Estimates, from a fitted model

# ML-estimated static dielectric constant; ML-estimated Debye characteristic temperature [kelvins]; ML-estimated band gap [eV]
Sm2SeCl4: 13.0 231 3.62
Rb0.98K0.02Br: 4.75 135 7.01
Ga0.95In0.05N: 10.0 608 3.06
MgNiO2: 9.9 735 4.09
Ca0.88Sr0.12MnO3: 38.5 624 1.45
BiSr6BrO7: 14.6 312 3.19
Na9Sc2Br15: 6.6 180 4.34
LiNdSb4O12: 12.8 457 3.80
Ni2MoSeO7: 8.8 387 2.71
Na3CoS3: 8.9 273 1.54
ZnFe0.27Al1.73O4: 9.7 718 4.07
CaTaS2P: 30.3 299 0.81
Ba3CaP2O9: 12.6 407 6.58
TaSe2F: 25.0 184 1.12
Ba3MgP2O9: 11.7 404 6.91
EuGdSe3: 16.9 209 1.08
BiPrO3: 33.0 277 2.70
Ca3ZnSnO6: 14.1 480 4.44
CuZrSb2O8: 14.5 486 2.51
LiH3CSO4: 4.87 340 6.17
CdAg2S7P2: 10.5 216 2.49
AlBF6: 4.31 514 11.17
CsCl0.96Br0.04: 6.8 170 7.97
CoWMoO6: 19.0 437 1.70
Pb2Mg0.98Zn0.02WO6: 88 307 3.23
Cu0.39Ir0.61O2: 17.4 396 0.37
LiCaVO4: 9.1 484 3.58
strontium bromate (Sr(BrO3)2) [#205]: 6.8 256 5.25
Cl0.4F1.6Xe: 4.89 127 3.65
PrSi3N5: 13.4 662 4.24
Nb2S5: 16.7 293 0.94
ordered Cs0.5Li1.5MnV2O8: 9.6 394 1.57